Machine-learning estimates, not calculations

With ML-r²SCAN+rVV10, we obtain for a monoclinic Pt3Si(110)/tetragonal KAgO(101) stack (remark: this method failed a lab check: work of separation) an interfacial work of separation of 1.13 J/m². Calculations on a cubic CoSi(100)/tetragonal BaSe3(100) stack with ML-r²SCAN+rVV10 (remark: this method failed a lab check: work of separation) yield an interfacial work of separation of 1.18 J/m². With ML-r²SCAN+rVV10, we obtain for a L21 Co2FeAl(110)/tetragonal Nd2O2Te(103) stack (remark: this method failed a lab check: work of separation) an interfacial work of separation of 1.63 J/m². Calculations on a tetragonal TiAlN2(001) [rock salt (100)]/orthorhombic Rh2O3(100) stack with ML-r²SCAN+rVV10 (remark: this method failed a lab check: work of separation) yield an interfacial work of separation of 3.42 J/m². Calculations on a pyroxene-type BiGaO3(010)/hexagonal ZnO(10-10) stack with ML-r²SCAN+rVV10 yield an interfacial work of separation of 0.69 J/m². With ML-r²SCAN+rVV10, we obtain for a monoclinic Co2Al9(101)/orthorhombic FeAl6(001) stack an interfacial work of separation of 2.92 J/m². Calculations on a L12 VRh3(110)/tetragonal Sr2TiO4(001) stack with ML-r²SCAN+rVV10 (remark: this method failed a lab check: work of separation) yield an interfacial work of separation of 1.72 J/m². Calculations on P6322 Ni3N(10-11) on P63/mmc Ti2InN(0001) with ML-r²SCAN+rVV10 yield an interfacial work of separation of 4.85 J/m².